Output of a DFT surrogate:

With ML-r2SCAN+rVV10, we obtain for the (111) face of orthorhombic Hg2HfSeN2 in Cmc2_1 a valence band maximum below the vacuum level of 5.50 eV.
With ML-r2SCAN+rVV10, we obtain for the (100) face of spinel Cd2SiO4 a valence band maximum below the vacuum level of 6.49 eV.
With ML-DFT-r2SCAN, we obtain for the (001) face of orthorhombic strontium tin oxide (SrSn2O5) in Pnma a valence band maximum below the vacuum level of 6.21 eV.
Calculations on the (100) face of orthorhombic cadmium magnesium selenide (Cd2MgSe3) in Imm2 with ML-r2SCAN+rVV10 yield a valence band maximum below the vacuum level of 6.28 eV.
With ML-DFT-r2SCAN, we obtain for the (112) surface of BeSiP2 in P-4m2 a valence band maximum below the vacuum level of 5.71 eV.
With ML-DFT-r2SCAN, we obtain for the (130) face of orthorhombic Zn2NH2F3 in Pmmn a valence band maximum below the vacuum level of 6.30 eV.
With ML-r2SCAN+D4, we obtain for the (11-20) face of rhombohedral potassium strontium calcium bromide (K12SrCaBr16) in R3m a valence band maximum below the vacuum level of 6.04 eV.
With ML-DFT-r2SCAN, we obtain for the (10-1) face of monoclinic KAgSn2F10·2H2O in C2/m a valence band maximum below the vacuum level of 6.90 eV.
With ML-DFT-r2SCAN, we obtain for the (102) face of monoclinic copper aluminum oxide (CuAl2O4) in P2_1/m a valence band maximum below the vacuum level of 5.71 eV.
Calculations on the (101) surface of RbSr2Ga3SiS9 in P212121 with ML-r2SCAN+rVV10 yield a valence band maximum below the vacuum level of 5.16 eV.
With ML-DFT-r2SCAN, we obtain for the (010) face of orthorhombic AlSiO2N in Pca2_1 a valence band maximum below the vacuum level of 7.16 eV.
Calculations on the (10-12) face of strontium hexaferrite (SrFe12O19) with ML-DFT-r2SCAN yield a valence band maximum below the vacuum level of 4.90 eV.
With ML-r2SCAN+rVV10, we obtain for the (11-1) face of monoclinic yttrium magnesium sulfide (Y4MgS7) in Cm a valence band maximum below the vacuum level of 6.05 eV.
With ML-r2SCAN+rVV10, we obtain for the (111) face of monoclinic nickel indium aluminum oxide (Ni2InAlO5) in P2_1/m a valence band maximum below the vacuum level of 5.13 eV.
Calculations on the (001) face of orthorhombic Sr2OF2 in Pnma with ML-DFT-r2SCAN yield a valence band maximum below the vacuum level of 4.50 eV.
With ML-DFT-r2SCAN, we obtain for the (0001) face of rhombohedral SeS2 in R-3m a valence band maximum below the vacuum level of 6.04 eV.
Calculations on the (100) face of monoclinic LaMnSiO5 in C2/c with ML-DFT-r2SCAN yield a valence band maximum below the vacuum level of 5.70 eV.
Calculations on the (101) face of orthorhombic MgZrSb2O8 in Immm with ML-DFT-r2SCAN yield a valence band maximum below the vacuum level of 7.37 eV.
Calculations on the (010) face of orthorhombic barium cadmium oxide (BaCd3O4) in Pmn2_1 with ML-DFT-r2SCAN yield a valence band maximum below the vacuum level of 4.84 eV.
Calculations on the (100) face of orthorhombic FrRaSiPN4 in Cmc2_1 with ML-DFT-r2SCAN yield a valence band maximum below the vacuum level of 1.90 eV.
Calculations on the (116) surface of ZnGeAs2 in I-42d with ML-DFT-r2SCAN yield a valence band maximum below the vacuum level of 5.11 eV.
With ML-DFT-r2SCAN, we obtain for the (01-18) face of rhombohedral terbium oxide (Tb2O3) in R-3c (remark: 4f levels left out) a valence band maximum below the vacuum level of 4.60 eV.
With ML-r2SCAN+rVV10, we obtain for the (01-15) face of rhombohedral rubidium platinum phosphide (Rb4PtP2) in R-3m a valence band maximum below the vacuum level of 2.20 eV.
Calculations on the (010) face of monoclinic La5As3S3 in Cm with ML-r2SCAN+rVV10 yield a valence band maximum below the vacuum level of 4.10 eV.